Surrogate-model predictions:

the AlAs/AlAsSb (62.5% Sb) heterojunction (substrate: AlAs0.9375P0.0625(001)) was studied in ML-HSE06 + spin-orbit coupling (remark: this method failed a lab check), where its electron barrier from the first layer into the second equals -0.10 eV.
the AlAsSb (25% Sb)/In0.75Ga0.25As0.875P0.125 heterojunction (substrate: InP(001)) was studied in ML-HSE06 + spin-orbit coupling (remark: this method failed a lab check), where its electron barrier from the first layer into the second equals -0.78 eV.
the InGaAs (18.75% In)/CdS heterojunction (substrate: GaSb(001)) was studied in ML-HSE06 + spin-orbit coupling (remark: this method failed a lab check), where its electron barrier from the first layer into the second equals 0.24 eV.
Within ML-HSE06 + spin-orbit coupling, the AlAs/InAlAs (68.75% In) heterojunction (substrate: InP(001)) (remark: this method failed a lab check) is found to have an electron barrier from the first layer into the second of -0.35 eV.
Within ML-HSE06 + spin-orbit coupling, the In0.3125Ga0.6875As0.6875P0.3125/GaAsP (68.75% P) heterojunction (substrate: GaAs(110)) (remark: this method failed a lab check) is found to have an electron barrier from the first layer into the second of 0.25 eV.
Within ML-HSE06 + spin-orbit coupling, the In0.3125Al0.6875As0.6875P0.3125/In0.375Al0.625As0.6875P0.3125 heterojunction (substrate: GaAs(001)) (remark: this method failed a lab check) is found to have an electron barrier from the first layer into the second of 0.02 eV.
Within ML-HSE06 + spin-orbit coupling, the AlAsSb (50% Sb)/AlSb heterojunction (substrate: InP(001)) (remark: this method failed a lab check) is found to have an electron barrier from the first layer into the second of 0.00 eV.
Within ML-HSE06 + spin-orbit coupling, the SiGe (71.875% Ge)/SiGe (81.25% Ge) heterojunction (substrate: Si(001)) (remark: this method failed a lab check) is found to have an electron barrier from the first layer into the second of 0.05 eV.
Within ML-HSE06 + spin-orbit coupling, the Hg0.5625Zn0.1875Cd0.25Te/HgCdTe (25% Hg) heterojunction (substrate: CdTe(001)) (remark: this method failed a lab check) is found to have an electron barrier from the first layer into the second of 0.30 eV.
Cd0.0625Mg0.9375Se0.6875Te0.3125/InAs0.8125Sb0.1875 on InAs0.8125P0.1875(001) was studied in ML-HSE06 + spin-orbit coupling (remark: this method failed a lab check), where its electron barrier from the first layer into the second equals -1.29 eV.
Within ML-HSE06 + spin-orbit coupling, the Hg0.0625Zn0.9375S0.1875Te0.8125/GeSn (12.5% Sn) heterojunction (substrate: InP(110)) (remark: this method failed a lab check) is found to have an electron barrier from the first layer into the second of -0.94 eV.
Within ML-HSE06 + spin-orbit coupling, the In0.0625Al0.0625Ga0.875As0.625P0.3125Sb0.0625/GaAsP (12.5% P) heterojunction (substrate: Al0.625Ga0.375As(110)) (remark: this method failed a lab check) is found to have an electron barrier from the first layer into the second of -0.07 eV.
the MgZnO (18.75% Mg)/In0.1875Al0.4375Ga0.375N heterojunction (substrate: GaN(0001)) was studied in ML-HSE06 + spin-orbit coupling (remark: this method failed a lab check), where its electron barrier from the first layer into the second equals 0.06 eV.
Within ML-HSE06 + spin-orbit coupling, the InAsP (43.75% P)/InGaAs (31.25% In) heterojunction (substrate: GaAs(001)) (remark: this method failed a lab check) is found to have an electron barrier from the first layer into the second of 0.11 eV.
Within ML-HSE06 + spin-orbit coupling, the InAs/In0.125Al0.0625Ga0.8125As0.3125P0.6875 heterojunction (substrate: GaAs(001)) (remark: this method failed a lab check) is found to have an electron barrier from the first layer into the second of 0.86 eV.
Within ML-HSE06 + spin-orbit coupling, the InAs/In0.375Al0.625As0.6875Sb0.3125 heterojunction (substrate: In0.49Ga0.51As(110)) (remark: this method failed a lab check) is found to have an electron barrier from the first layer into the second of 0.88 eV.